Ba2 Sc2 Te5 (No. 12), temperature: 300; ML-r2SCAN+rVV10; mean lattice thermal conductivity with one isotope of each element at 300 K by the Boltzmann equation in r2SCAN 1.21 W/(m K)
VO2 (P4/ncc), at 300 K; ML-r2SCAN+U; isotopically pure lattice thermal conductivity 9.0 W/(m K)
kesterite Ag2ZnSiSe4, 300 K; ML-r2SCAN; isotopically pure lattice thermal conductivity 0.52 W/(m K)
H2 Mg1 (No. 61), 300 K; ML-r2SCAN+rVV10; isotopically pure lattice thermal conductivity 16.1 W/(m K)
NiMoO4 (P2/c), at 300 K; ML-r2SCAN; isotopically pure lattice thermal conductivity 8.2 W/(m K)
BaNi(SeO4)2 (C2/m), at 300 K; ML-r2SCAN+U; isotopically pure lattice thermal conductivity 1.45 W/(m K)
Ce1 O3 Tl2 (No. 12), 300 K; ML-r2SCAN; isotopically pure lattice thermal conductivity 1.53 W/(m K)
As1 P1 Si1 Zn1 (No. 9); ML-r2SCAN; mean lattice thermal conductivity with one isotope of each element at 300 K by the Boltzmann equation in r2SCAN 22.5 W/(m K)